Estimates, from a fitted model

For each compound: ML-estimated bandgap [electron volts]; ML-estimated enthalpy of formation ΔH_f [eV/atom]
Be1.96Co0.04TlF5: 5.55, -3.1
BaNd2CoC0.1O4.9: 2.07, -3.0
gallium indium arsenide (Ga0.98In0.02As): 1.38, -0.41
Ba1.724F0.7341H1.7129Br: 4.33, -2.0
MnMg(GeN2)2: 2.80, -0.60
aluminum gallium nitride (Al0.8Ga0.2N): 5.32, -1.5
HCdN [F-43m]: 1.83, 0.06
aluminum indium nitride (Al0.24In0.76N): 1.76, -0.44
cesium aluminum cadmium selenide (CsAl5Cd4Se12): 2.73, -1.0
Sr9Zn3.99Co0.01Cu2O14 [C2/m, monoclinic]: 2.99, -2.5
Bi0.37S0.27Sb1.63Se2.73: 1.01, -0.26
CdGe0.1Si0.9As2 [I-42d, tetragonal]: 1.43, -0.18
OI2 [P-3m1, trigonal]: 1.29, -0.14
barium gadolinium sulfide (BaGd2S4): 2.85, -2.4
strontium manganese tantalum oxide (Sr2MnTaO6): 1.69, -3.1
NaHgSbO4: 2.87, -1.4
Cd2Hg3Ge7O14: 3.04, -1.5
La3BSO9: 6.15, -3.2
RbS0.85Se0.15: 2.27, -1.1
Cd3Bi2(SeCl4)2: 2.90, -1.0
nickel zinc oxide (Ni0.45Zn0.55O): 3.33, -1.5
Ni(SiP)3: 1.14, -0.35
CdAg2GeSe4: 1.42, -0.35
cadmium gallium lead sulfide (CdGa2PbS5): 2.62, -0.77